Machine-learning estimates for possibly hypothetical materials (not first-principles results).

* melt-quenched amorphous N₆₈Ta₁₃Zr₁₉: ML-r²SCAN (remark: a learned potential made the glass) dens. 7.0 g cm⁻³
* ML SnS₂/Ru(101̄1) interface: ML-r2SCAN+rVV10 work of separation without relaxation 7.2 J m⁻²
* Ag4 Cd1 P12 (space group No. 60): ML-r2SCAN+rVV10 (remark: without LO-TO splitting) top zone-centre optical mode 475 1/cm
* melt-quenched amorphous Zr₀.₈₄Hf₀.₁La₀.₀₆OxNy (N/(N+O) = 0.5): ML-r2SCAN+rVV10 (remark: a learned potential made the glass) formation energy -2.6 eV atom⁻¹
* Cr1 Lu1 Zn1 (space group No. 38): ML-r²SCAN Drude plasma frequency 2.1 eV
* Cd4 Cs2 Li4 O8 Zn1 (space group No. 2), temperature: 300: ML-r²SCAN Tr(κL)/3 of the isotopically pure material at 300 K (BTE, r2SCAN functional) 1.4 W m-1 K-1
* As14 Au2 Ga1 Ni21 Sr19(001) (space group No. 25): ML-RPBE RPBE adsorption energy of H -0.3 eV
* melt-quenched amorphous Ti₀.₈₄Nb₀.₁₆O₂.₀₈: ML-r2SCAN+rVV10 (remark: a learned potential made the glass) dens. 4.1 g cm⁻³
* Ir/AlN(0001) interface: ML-r²SCAN interface energy 2.6 J m⁻²
* amorphous As32Si16Ge22Se30: ML-r2SCAN+rVV10 (remark: a learned potential made the glass) Young's modulus E 33 GPa
* Mn1 Zn6 Zr2 (space group No. 12): ML-r²SCAN bulk modulus B 103 GPa
* Fm-3m TiC(100) on F-43m ZrCoBi(110): ML-r2SCAN+rVV10 with HSE06 band edges (remark: this method failed a lab check) n-type SBH 0.5 eV
* CoSn2 on α-Ga2O3(0001): ML-r2SCAN with HSE06 band edges (remark: this method failed a lab check) n-type SBH 1.4 eV
* Co1 Fe1 In2(102) (space group No. 123): ML-r²SCAN E_vac − EF 4.4 eV
* Ir₂P/Cd₂SeTe(001) interface: ML-r2SCAN with HSE06 band edges (remark: this method failed a lab check) n-type SBH 0.2 eV
* Mg2 Mn1 N4 W1 (space group No. 216): ML-HSE06 high-frequency dielectric constant 5.6
* PbS(100)/Sc₄C₃(110), coincidence cell 2: ML-r2SCAN+rVV10 with HSE06 band edges Ev(PbS) - Ev(Sc₄C₃) -0.6 eV
* melt-quenched amorphous Nb₀.₆Zr₀.₂Ta₀.₂O₂.₄: ML-r²SCAN (remark: a learned potential made the glass) static relative permittivity εr 22
* Br6 Na1 Sn1 Tl1 (space group No. 163): ML-r2SCAN+rVV10 CBM effective mass 0.8 m_0
* MgZnSeS (space group P2): ML-DD-r2SCANH with spin-orbit coupling predicted energy band gap 4.0 eV
* Ag1 B7 Ga1 Mn7 (space group No. 166): ML-r²SCAN bulk modulus B 157 GPa
* melt-quenched amorphous Ge₂₅La₄Sb₁₃Te₅₈: ML-r²SCAN (remark: a learned potential made the glass) static relative permittivity εr 36
* Ba1 S2 Sr1 (space group No. 194): ML-r2SCAN+rVV10 hole mass 1.0 m_0
* In1 Mg2 O6 Ta1 (space group No. 146): ML-r²SCAN bulk modulus B 169 GPa
* melt-quenched amorphous Si₀.₈₅La₀.₁₅OxNy (N/(N+O) = 0.27): an ML model of a learned potential dens. 3.2 g cm⁻³
* Au1 Pd1 V3(001) (space group No. 107): ML-r²SCAN E_ads(H) from r2SCAN -0.2 eV
* monolayer SnS on Ta(111): ML-r2SCAN+rVV10 with HSE06 band edges (remark: this method failed a lab check) n-type SBH 0.9 eV
* C4 N6 Sn1 (space group No. 136): ML-r²SCAN (remark: without LO-TO splitting) top zone-centre optical mode 2462 1/cm
* Ba4 In1 N1 (space group No. 63), neutral N vacancy (V_{N}), N-rich: ML-r²SCAN formation energy 1.8 eV
* film of AlGaAs₂(112) [zincblende (110)] on CaAgP(101̄0): ML-r2SCAN+rVV10 (remark: this method failed a lab check) work per unit area to separate the interface into two free surfaces 1.3 J m⁻²
* O22 Sr4 Ti5 Zr4 (space group No. 12): ML-r²SCAN static k value 63
* Er2 Sr1 Te4 (space group No. 166): ML-r²SCAN electronic dielectric permittivity εel (r2SCAN meta-GGA) 7.0